At the ML-r²SCAN level, dolomite-type MgSn(BO3)2 shows a density of states effective mass of holes of 9.5 m₀.
According to ML-r²SCAN, monoclinic BaAlF5 [P21] has a density of states effective mass of holes of 13.9 m₀.
At the ML-r²SCAN level, Cs3Rb2Au5 [P3m1] shows a density of states effective mass of holes of 0.91 m₀.
According to ML-r2SCAN+rVV10, C6H8CdN6O6 [P21/c] has a density of states effective mass of holes of 10.0 m₀.
According to ML-r²SCAN, orthorhombic K4Li4V8Se3O21 [Pmm2] has a density of states effective mass of holes of 5.3 m₀.
At the ML-r2SCAN+U level, monoclinic Sr2ScMnZn2WO9 [P21/c] shows a density of states effective mass of holes of 5.1 m₀.
According to ML-r2SCAN+rVV10, C15H17ClO [P21] has a density of states effective mass of holes of 9.1 m₀.
According to ML-r2SCAN+rVV10, triclinic Cs4NaNb2AgSe8 [P1] has a density of states effective mass of holes of 6.2 m₀.
According to ML-r2SCAN+U, triclinic Sr5AlMo4O15 [P1] has a density of states effective mass of holes of 5.0 m₀.
At the ML-r²SCAN level, rhombohedral Sr4CaRe2O12 [R3m] shows a density of states effective mass of holes of 8.8 m₀.
According to ML-r²SCAN, C13H16N2O4 [P-1] has a density of states effective mass of holes of 8.8 m₀.
At the ML-r2SCAN+rVV10 level, CsZnAsCl6 [P312] shows a density of states effective mass of holes of 18.9 m₀.
According to ML-r²SCAN, trigonal KTa(AsO4)2 [P-3] has a density of states effective mass of holes of 11.1 m₀.
At the ML-r2SCAN+U level, GaF3 [Fd-3m] shows a density of states effective mass of holes of 19.7 m₀.
At the ML-r²SCAN level, Li6Sn2O7 [P4/mbm] shows a density of states effective mass of holes of 4.8 m₀.
At the ML-r2SCAN+rVV10 level, triclinic MoBr4Cl [P-1] shows a density of states effective mass of holes of 4.2 m₀.
At the ML-r2SCAN+U+rVV10 level, LiTl2VCl6 [C2/m] shows a density of states effective mass of holes of 6.7 m₀.
According to ML-r²SCAN, orthorhombic K5TiIO9 [Cmcm] has a density of states effective mass of holes of 11.8 m₀.
At the ML-r²SCAN level, trigonal AgNaRuF6 [P312] shows a density of states effective mass of holes of 11.8 m₀.
According to ML-r²SCAN, triclinic Ga2B8O15 [P-1] has a density of states effective mass of holes of 8.1 m₀.
According to ML-r²SCAN, Bi3CoF7 [Cm] has a density of states effective mass of holes of 6.1 m₀.
According to ML-r2SCAN+rVV10, monoclinic ZnAuSbTe3 [P21/m] has a density of states effective mass of holes of 1.29 m₀.
According to ML-r²SCAN, trigonal CsKTcF6 [P-31c] has a density of states effective mass of holes of 28.6 m₀.
At the ML-r²SCAN level, rhombohedral Al2PbO(AuO3)2 [R32] shows a density of states effective mass of holes of 8.4 m₀.
At the ML-r²SCAN level, orthorhombic CaB4S7 [Pmn21] shows a density of states effective mass of holes of 3.36 m₀.
At the ML-r2SCAN+rVV10 level, orthorhombic RbSeSiN [Pnma] shows a density of states effective mass of holes of 2.92 m₀.
At the ML-r2SCAN+rVV10 level, S2I3NO18 [P-1] shows a density of states effective mass of holes of 8.3 m₀.
According to ML-r2SCAN+rVV10, RbHBrF [Cm] has a density of states effective mass of holes of 6.1 m₀.
According to ML-r2SCAN+rVV10, tetragonal AsP5O15 [P4/mmm] has a density of states effective mass of holes of 9.0 m₀.
At the ML-r2SCAN+rVV10 level, triclinic AlB6H16 [P-1] shows a density of states effective mass of holes of 5.7 m₀.
At the ML-r2SCAN+rVV10 level, orthorhombic ordered GeTe0.25S0.75 [Pmn21] shows a density of states effective mass of holes of 0.95 m₀.
At the ML-r2SCAN+U level, Mg2CoSeO6 [P21/m] shows a density of states effective mass of holes of 11.0 m₀.